Learned estimates of DFT results for known or invented materials (not simulated directly).

formula	symmetry	system	method	remark	result
orthorhombic Zr5MnSi4Ni2Ge3	Cmmm	-	ML-DFT (r2SCAN)	-	predicted bandgap 0.00 eV
rhombohedral Ca2Zr4Mo4C9	R-3m	-	ML-DFT (r2SCAN)	-	E_f -0.48 eV atom⁻¹
cubic Ti3MgO	Pm-3m	-	ML-DFT (r2SCAN)	-	predicted bandgap 0.00 eV
amorphous Sn0.76In0.17Si0.07Ox	-	-	ML-r2SCAN+rVV10	a learned potential made the glass	density 6.36 g/cm^3
tetragonal Sc4Rh5Cu	P4/mmm	-	ML-DFT (r2SCAN)	-	rigidity modulus 62 GPa
As2P2S7	P21/c	P on As's site, in the growth that favours it most	ML-r2SCAN+rVV10 with HSE06 band edges	further charges may be stable	energy of defect formation with the Fermi level at the gap centre 0.32 eV
NbC (100)/single-layer MoSi2N4 contact	-	-	ML-r2SCAN+rVV10 with HSE06 band edges	this method failed a lab check	electron barrier height 0.05 eV
amorphous Ga0.82Ge0.18Ox	-	-	ML-DFT (r2SCAN)	a learned potential made the glass	static dielectric constant 10.7
K2SnSe2	P21/c	Li on Sn's site	an ML model of the study of a defect (r2SCAN+rVV10, against HSE06's band edges, with one trapped carrier's self-interaction removed)	further charges may be stable	defect formation energy at mid-gap under the most favorable growth conditions 0.52 eV
Y4Fe3Ga16	P4/mmm	(001) surface	an ML model of the study of adsorption in HSE06+D4 (starting from r2SCAN's structures)	-	O* adsorption energy ΔE_ads (hybrid DFT, HSE06+D4) -1.12 eV
Sr0.5Ca0.5Zr0.5Ti0.5O3/Ca0.5Pb0.5Hf0.75Ti0.25O3 on Na0.5Ag0.5NbO3(001)	-	-	an ML model of a dielectric-dependent hybrid with spin–orbit coupling	this method failed a lab check	VBO (Sr0.5Ca0.5Zr0.5Ti0.5O3 − Ca0.5Pb0.5Hf0.75Ti0.25O3) -1.50 eV
cubic Pt	Fm-3m	dilute Pd dopant	ML-DFT (r2SCAN)	-	heat of solution with respect to the pure elemental solute -0.21 eV